A fitted model's guesses for materials that may not exist (not simulated directly):

Calculations on a (110) slab of NiRu3Al4 in Im-3m, cubic with ML-r²SCAN yield a work function φ of 4.8 eV.

Calculations on Co3SnGe2 in P6/mmm, hexagonal with ML-r²SCAN yield a formation energy per atom of 0.0 eV atom⁻¹.

Calculations on CaMgSi in Pnma, orthorhombic with ML-r²SCAN yield a conduction-band effective mass of 0.3 m0.

Calculations on the Hf5Sn3/3C-SiC (110) metal-semiconductor junction with ML-r2SCAN with HSE06 band edges (remark: this method failed a lab check) yield an n-type Schottky barrier of 0.4 eV.

With ML-r²SCAN, we obtain for a (10-11) slab of CaHf3Zr4 in P63/mmc, hexagonal a work function φ of 3.4 eV.

Calculations on Zr on GaP(110) with ML-r²SCAN yield a specific interfacial energy of -2.0 J/m2.

With ML-r²SCAN, we obtain for Li4Ba3F2Ge2SiS12 in C2, monoclinic an elastic shear modulus of 18 GPa.

Calculations on SrPb2SeS2 in Immm, orthorhombic with ML-r2SCAN+rVV10 yield a conduction-band effective mass of 0.27 m0.

Calculations on a (10-2) slab of SrRh2Pb2Se3S3 in C2/c, monoclinic with ML-r2SCAN+rVV10 yield a VBM depth below vacuum of 4.7 eV.

Calculations on Cs4AcNp3Tl2Mo6Br24 in R3, rhombohedral with ML-r2SCAN+rVV10 yield a predicted band-gap energy of 1.9 eV.

With ML-r2SCAN with HSE06 band edges, we obtain for Eu on the Ca site in CaZnSi2O6 in C2/c, monoclinic (in the growth that favours it most) (remark: further charges may be stable) a defect formation enthalpy with the Fermi energy at midgap of 0.0 eV.

With ML-r²SCAN, we obtain for a (101) slab of Sm2Rh2Ni in Immm, orthorhombic a work function φ of 2.9 eV.

With ML-HSE, we obtain for a (10-11) slab of CsRaBiTeO6 in R-3m, rhombohedral (from the bulk band edges) a VBM depth below vacuum of 4.4 eV.

Calculations on the VIr3/Cd2SeTe (110) metal-semiconductor junction with ML-r2SCAN with HSE06 band edges (remark: this method failed a lab check) yield an n-type Schottky barrier of -0.2 eV.

Calculations on amorphous 62.7SnO2-10.8In2O3-9.6Ga2O3-16.9ZnO (mol%) with ML-r2SCAN+rVV10 (remark: a learned potential made the glass) yield a mass per unit volume of 6.4 g/cm3.

Calculations on TiP4RuO14 in C2/m, monoclinic with ML-r²SCAN yield an ε_inf of 3.7.